| Compound | Method | Remark | Interlayer separation energy [J/m2] |
|---|---|---|---|
| 2L-Ta2NiS6 | ML-r²SCAN+rVV10 | this method failed a lab check | 0.328 |
| 2L-Ti2AsS2 | ML-r²SCAN+rVV10 | this method failed a lab check | 0.370 |